orthorhombic Pt2InSn (space group Pmmn, orthorhombic); ML-r2SCAN; R(450 nm) 50.1 %
monoclinic H2SeNF5 (space group P21, monoclinic); ML-HSE06; predicted minimum vertical band gap in the presence of SOC 5.46 eV
orthorhombic Sr2MnGe2OS6 (space group Fmm2, orthorhombic); ML-r2SCAN; characteristic Debye temperature Θ 304 K
Mo3Ge on AlN(10-10); ML-r2SCAN with HSE06 band edges (remark: this method failed a lab check); Schottky barrier Φp 3.05 eV
LiCa4In3 (space group Im-3m); ML-r2SCAN; mass density 3.79 g/cm^3
cubic Fe8NiRh7 (space group Pm-3m, cubic); ML-r2SCAN; elastic stiffness constant C44 108.2 GPa
rhombohedral ordered MgSe0.75S0.25 (space group R3m, rhombohedral); ML-HSE06; predicted minimum vertical band gap in the presence of SOC 3.64 eV
orthorhombic NiCu3 (space group Pnma, orthorhombic); ML-r2SCAN; elastic stiffness constant C33 281 GPa
trigonal Rb3V5O14 (space group P31m, trigonal); ML-r2SCAN; dimensionless Fröhlich coupling strength for electrons 5.3
rhombohedral RaPdCl6 (space group R-3m, rhombohedral); ML-r2SCAN; binding energy per atom relative to free atoms (SOC included) 3.08 eV atom⁻¹
tetragonal Cr2Ir9In (space group P4/mmm, tetragonal); ML-r2SCAN; density of states at the Fermi energy 0.79 per eV per atom
triclinic Na3LiMgAtO6 (space group P-1, triclinic); ML-r2SCAN; elastic stiffness constant C33 144 GPa
orthorhombic Ba3Ca7GeTe12 (space group P2221, orthorhombic); ML-r2SCAN+rVV10 and r2SCAN; polaron mass for electrons 0.53 m0
hexagonal CaLa2Rh2Au5 (space group P-6m2, hexagonal); ML-r2SCAN; ħω_p (intraband, unscreened) 3.27 eV
W on top of O-terminated diamond (001); ML-r2SCAN with HSE06 band edges (remark: this method failed a lab check); Schottky barrier Φp 2.13 eV
Zr7Sc15Zn2Au7 (space group P42/mcm); ML-r2SCAN; largest intraband plasma frequency 2.45 eV
SnHoPtGa (space group Amm2); ML-r2SCAN; rms electron group velocity at EF 6.39 ×10⁵ m/s
orthorhombic ErPtZn (space group Pnma, orthorhombic); ML-r2SCAN; R(633 nm) 57.7 %
monoclinic CaAg4O3 (space group Pc, monoclinic); ML-r2SCAN; mass density 7.02 g/cm^3
ErNiSb (space group F-43m), (110) surface, from the bulk band edges; ML-r2SCAN (remark: 4f levels left out); E_vac − E_CBM 3.40 eV
tetragonal Ba4Nb3MoO12 (space group P4mm, tetragonal); ML-r2SCAN+U; K 167 GPa
LaTi2 (space group Fd-3m); ML-r2SCAN; Debye temp. (from avg. phonon frequency) 248 K
Sc2Hf2C3 (space group C2/m); ML-r2SCAN; V/N 14.7 Å^3/atom
orthorhombic SrSn2O3 (space group Pcca, orthorhombic), neutral V(Sr), Sr-rich growth conditions; ML-r2SCAN+rVV10; formation energy before geometry optimization 9.2 eV
monoclinic La2SiO5 (lanthanum oxyorthosilicate) (space group C2/c, monoclinic); ML-r2SCAN; highest lattice vibrational frequency 999 cm^-1
tetragonal Sr5Eu8Zn4O21 (space group I4/m, tetragonal); ML-r2SCAN; energy offset of the next same-spin conduction band 0.00 eV
monoclinic SrGdMnCrO6 (space group P21, monoclinic); ML-r2SCAN+U and HSE06; highest polar LO phonon frequency 761 cm^-1
tetragonal LaTa4Si5Ru3 (space group I-4m2, tetragonal); ML-r2SCAN; volume-normalized absorption cross section of a small nanosphere in water (400–700 nm) 10.7 μm²/μm³
cubic MgAg (space group Pm-3m, cubic); ML-LDA; mass density 6.35 g/cm^3
orthorhombic CaGaH5 (space group Pnma, orthorhombic); ML-r2SCAN; characteristic Debye temperature Θ 398 K
La8RuAl2 (space group C2/m); ML-r2SCAN; rms electron group velocity at EF 2.63 ×10⁵ m/s
tetragonal ordered Mg0.4Cd0.2Zn0.4S (space group I-4m2, tetragonal); ML-r2SCAN+rVV10; vm 2.95 km/s